C9H10BrF2NPd [P-1] by ML-r²SCAN+rVV10 → me* 7.7 m0
LuMnF7 [P2_1/m], (10-3) slab, from the bulk band edges by ML-DFT-HSE06 → VBM depth below vacuum 11.24 eV
Al2O3/Ni3Fe interface, with 4.5 interfacial O atoms per nm² by ML-DFT-r2SCAN (remark: a learned potential made the glass) → unrelaxed Wad 2.18 J m⁻²
LiMgAlP2 [P2_1/c] by ML-DFT-HSE06 → estimated band-gap energy 2.21 eV
AgPdAs2O7 [C2], substitutional cadmium on the silver site by ML-r²SCAN with HSE06 band edges (remark: further charges may be stable) → charge-state transition level (−/0) referenced to the VBM 1.49 eV
La15GdO24 [C2], (11-1) surface by ML-DFT-r2SCAN → γ_surf 0.88 J m⁻²
Ni2GaAlS5 [R3m] by ML-r²SCAN and r²SCAN+rVV10 → static dielectric constant 10.9
KHfS2F [P2_1/m], substitutional iron on the hafnium site by ML-DFT-HSE06 (remark: further charges may be stable) → charge-state transition level (0/+) referenced to the VBM 0.04 eV
Au21Ag19 [P1], (001) slab by an ML model of the study of adsorption in HSE06 (starting from r²SCAN's structures) → HSE06 ΔE_ads(H) -0.01 eV
C4H10BN3 [P21/c] by ML-r²SCAN and r²SCAN+rVV10 → static dielectric constant 3.64
ScMnGe [Pmm2], Ge and Mn on each other's sites, charge: 0 by ML-DFT-r2SCAN → antisite pair formation energy (nearby sites) 1.84 eV
SrScZrN3 [I4mm], migration of the zirconium interstitial, ion charge: 2, path: the easiest by ML-HSE06 on a learned potential's paths → migration barrier 1.18 eV
In3SnO6 [Ia-3], (111) slab by ML-DFT-r2SCAN → E_vac − EF 4.12 eV
ordered Mg0.25Zn0.75O [Pmn2_1] by ML-r²SCAN+rVV10 → formation energy from the elements -1.99 eV per atom
In(101) on top of La-terminated La2SiO5(010) by ML-r²SCAN+rVV10 with HSE06 band edges → electron injection barrier 2.13 eV
cubic Ag3PO4, silver vacancy (V_{Ag}) diffusion, ion charge: 1, path: the easiest by ML-HSE06 on a learned potential's paths → migration barrier 0.03 eV
Ba4NiZn3 [Pmm2] by ML-DFT-r2SCAN → estimated band-gap energy 0.00 eV
Ca2InF7 [P2_1/c] by an ML model of an optimally tuned hybrid with spin-orbit coupling → estimated band-gap energy 10.42 eV
LiGa2O4H [R-3m] by ML-DFT-r2SCAN (remark: without LO-TO splitting) → highest phonon wavenumber at q = 0 (without LO–TO splitting) 2456 1/cm
cubic KMnF3(110) on a trigonal SiO2(01-11) substrate by ML-r²SCAN+rVV10 (remark: this method failed a lab check) → work of separation (WoS) 1.58 J m⁻²
PbAl4O7 [C2/c], (010) slab, from the bulk band edges by ML-DFT-r2SCAN → VBM depth below vacuum 6.52 eV
Bi0.6Al0.4O1.5 glass by ML-r²SCAN+rVV10 (remark: a learned potential made the glass) → mass density ρm 6.92 g/cm^3
Eu3Mg3Be3Sn2N10 [Pmmn] by ML-DFT-HSE06 → estimated band-gap energy 0.10 eV
Ge14S43Sb26Si17 glass by ML-r²SCAN+D3 (remark: a learned potential made the glass) → energy of formation per atom -0.30 eV per atom
amorphous Al51La49 oxynitride with 33% N by ML-DFT-HSE06 (remark: a learned potential made the glass) → estimated E_gap (incl. tail states) 3.57 eV
KScP2S7 [C2] by ML-DFT-r2SCAN → me* 1.47 m0
Al2SnS4 [I4], S on Sn's site, in the growth that favours it most by ML-r²SCAN+rVV10 with HSE06 band edges (remark: further charges may be stable) → defect formation energy E^f for a mid-gap Fermi level 1.62 eV
B5CN4 [Immm] by ML-DFT-HSE06 → estimated band-gap energy 0.00 eV
MgZn2Al2 [I4/mmm], (100) slab by ML-DFT-r2SCAN → E_vac − EF 4.15 eV
Ge0.85Ti0.15O2 glass by ML-DFT-HSE06 (remark: a learned potential made the glass) → estimated E_gap (incl. tail states) 4.83 eV
RuAl(110) on top of Ni2Si(101) by ML-r²SCAN+rVV10 (remark: this method failed a lab check) → interfacial cleavage energy 4.14 J m⁻²
CsGa3As2Te2 [P42/mmc] by ML-DFT-HSE06 → estimated band-gap energy 0.69 eV